Surrogate-model predictions

Task: estimate the estimated HSE06 result for substitutional As on the O sublattice paired with Sn in place of one Hf atom in monoclinic HfO2 (P21/c) (remark: shallow levels aren't counted).
Answer: -1/-3 thermodynamic level below the CBM 0.79 eV

Task: estimate the ML-estimated HSE06 result for the Si_Al-Sn_Al pair in w-AlN (remark: shallow levels aren't counted).
Answer: ε(0/-2) above the valence band maximum 5.42 eV

Q: What does surrogate HSE06 give for a single Be atom replacing Ga paired with one Mo atom in place of a host Ga atom at nearest-neighbour distance in wurtzite GaN (P63mc) (remark: shallow levels aren't counted)?
A: The energy of the +2/+1 transition above the valence band top is 1.28 eV.

Q: What does ML-HSE06 give for a vacancy on the Al sublattice and one Be atom in place of a host Al atom on neighbouring sites in α-Al2O3?
A: The defect-pair binding energy for Be_Al(+1) + v_Al(+2) → Be_Al–v_Al(+3) is 0.23 eV.

Task: estimate the ML-predicted HSE06 result for interstitial Mn next to an empty In lattice site in bixbyite In2O3.
Answer: binding energy (positive if they attract) (Fermi level at mid-gap) 3.64 eV

Task: estimate the ML-HSE06 result for a complex of P in place of one O atom and interstitial Na in beta-Ga2O3.
Answer: fixed-charge binding energy (q = +4) -0.78 eV

Q: What does surrogate HSE06 give for a single Zr atom replacing Si directly beside an extra Cu atom between lattice sites in sinoite (Si2N2O)?
A: The binding energy (positive if they attract) (Fermi level at the conduction band's bottom) is -0.07 eV.

Q: What does estimated HSE06 give for the 1NN complex of the Cl interstitial with Co at an interstitial site in silicon (remark: shallow levels aren't counted)?
A: The location of ε(+1/0) above the valence band edge is 0.67 eV.

Q: What does estimated r2SCAN give for Zr(Si) diffusing via V(Si) with charge 0 in SiC (P63mc) (4H)?
A: The long-range migration barrier is 5.07 eV.

Q: What does estimated HSE06 give for substitutional Ru on the C sublattice next to S in place of one C atom in diamond?
A: The binding energy (positive if they attract) (Ru_C(-1) + S_C(0) → Ru_C–S_C(-1)) is 3.11 eV.

Task: estimate the surrogate r2SCAN result for diffusing Cr interstitials in charge state +4 in ZrO2 (P21/c) (monoclinic).
Answer: migration barrier 2.17 eV

Task: estimate the surrogate r2SCAN result for Br on interstitial sites in charge state -1 in SiO2 (α-quartz).
Answer: diffusion barrier 0.26 eV

Task: estimate the estimated HSE06 result for sodium at a titanium site paired with substitutional selenium on the oxygen sublattice in tetragonal SrTiO3 (I4/mcm).
Answer: binding energy in the neutral charge state 1.92 eV

Task: estimate the ML-predicted HSE06 result for an Y_Zr substitution next to a missing Hf atom in HfZrO4 (Pc) (an ordered alloy).
Answer: energy lowering upon pairing, Y_Zr(0) + v_Hf(0) → Y_Zr–v_Hf(0) 0.95 eV

Q: What does surrogate HSE06 give for Se at a site normally held by As directly beside the Sn-on-Ga substitution in ZB GaAs?
A: The energy gain upon Se_As(+1) + Sn_Ga(+1) + 2 e⁻ → Se_As–Sn_Ga(0) is 0.16 eV.

Task: estimate the estimated HSE06 result for Li on Mg's site next to interstitial C in rock-salt MgO (remark: shallow levels aren't counted).
Answer: ε(-2/-3) − E_V 5.95 eV

Q: What does ML-estimated HSE06 give for the 1NN complex of a single Se atom replacing S with one Se atom in place of a host S atom in 2H-WS2?
A: The binding energy (positive if they attract) (Se_S(0) + Se_S(0) → Se_S–Se_S(0)) is -0.1 eV.

Task: estimate the ML-estimated HSE06 result for Cl replacing a N atom next to a K atom at an interstitial site in h-BN (P63/mmc).
Answer: complex binding energy for total charge -1 3.01 eV

Task: estimate the ML-estimated HSE06 result for one N atom in place of a host Te atom in the first coordination shell of a single Cl atom replacing Te in zinc-blende CdTe (F-43m).
Answer: fixed-charge binding energy for Cl_Te(+1) + N_Te(-1) → Cl_Te–N_Te(0) 0.34 eV

Q: What does surrogate HSE06 give for Cl atom at an interstitial site carrying total charge -1 in Y2O3 (bixbyite)?
A: The migration energy is 1.67 eV.

Task: estimate the ML-estimated HSE06 result for As on interstitial sites carrying total charge +5 in rhombohedral LaAlO3.
Answer: kinetic barrier to long-range diffusion 2.66 eV

Q: What does surrogate HSE06 give for a Te atom occupying a Ge site beside Au replacing a Ge atom in diamond-cubic Ge (Fd-3m) (remark: shallow levels aren't counted)?
A: The ε(0/-1) above the valence band maximum is 0.64 eV.

Task: estimate the surrogate HSE06 result for Be occupying one Sc site immediately neighbouring substitutional C on the O site in bixbyite Sc2O3.
Answer: binding energy (attraction positive) for Be_Sc(-1) + C_O(+2) → Be_Sc–C_O(+1) 2.83 eV

Q: What does ML-predicted HSE06 give for the Ni_i defect next to H at an interstitial site in zinc-blende BAs (remark: shallow levels aren't counted)?
A: The ε(0/-1) referenced to the valence band edge is 0.89 eV.

Q: What does ML-HSE06 give for a complex of As on the Sn site and substitutional C on the O sublattice in rutile SnO2 (remark: shallow levels aren't counted)?
A: The transition level above valence band (+1/0) is 2.77 eV.